Q: What does ML-r2SCAN+rVV10 with HSE06 band edges give for a Na_Hg center in tetragonal CdHg3Te4 [#115] (in the growth environment that most promotes this defect) (remark: further charges may be stable)?
A: The E_form (E_F at midgap) is 0.64 eV.

Task: estimate the ML-DFT-HSE06 result for Cs2NbCu6 [C2/m].
Answer: estimated E_gap 0.00 eV

Q: What does ML-r2SCAN+U give for the rhombohedral Te2SeO6 (11-20) surface [#160]?
A: The γ_surf is 0.42 J m⁻².

Task: estimate the ML-DFT-r2SCAN result for hexagonal Ru3ReY2 [#194].
Answer: E_form -0.31 eV atom⁻¹

Q: What does ML-DFT-r2SCAN give for the triclinic KLa4AlGeTa4O20 (11-1) surface [#2]?
A: The ionization energy is 6.12 eV.

Task: estimate the ML-r2SCAN+rVV10 result for cubic HfC(100)/orthorhombic RbO(001) (remark: this method failed a lab check).
Answer: work of separation per unit area 0.40 J m⁻²

Task: estimate the ML-DFT-r2SCAN result for the (112) surface of TiZn16Ge15As8P24 [P1].
Answer: γ_surf 0.89 J m⁻²

Task: estimate the ML-DFT-r2SCAN result for rhombohedral Fe3As [#166].
Answer: shear modulus 50 GPa

Q: What does ML-DFT-r2SCAN give for triclinic RuHoSr2O6 [#1] (remark: without LO-TO splitting)?
A: The highest phonon wavenumber at q = 0 (without LO–TO splitting) is 756 cm⁻¹.

Q: What does ML-DFT-r2SCAN give for triclinic RuIrV2 [#2]?
A: The bulk modulus K is 266 GPa.

Q: What does ML-DFT-r2SCAN give for hexagonal Sc4Au3AgO8 [#194]?
A: The r2SCAN high-frequency relative permittivity is 6.05.

Task: estimate the ML-r2SCAN+rVV10 result for the trigonal Zn3RaSe4 (10-10) surface [#152].
Answer: ionization energy 5.16 eV

Task: estimate the ML-r2SCAN+U result for trigonal HfNi3O5 [#143].
Answer: estimated E_gap 3.33 eV

Q: What does ML-r2SCAN+rVV10 give for Pnma ZrGe(110) on P42/mnm SnO2(100) (remark: this method failed a lab check)?
A: The work of separation per unit area is 2.37 J m⁻².

Q: What does ML-DFT-r2SCAN give for the orthorhombic Pd4Zr4Ba2IO7 (013) surface [#38]?
A: The work function is 3.07 eV.

Task: estimate the ML-DFT-HSE06 result for tetragonal Al7Rh2Sc [#128].
Answer: estimated E_gap 0.00 eV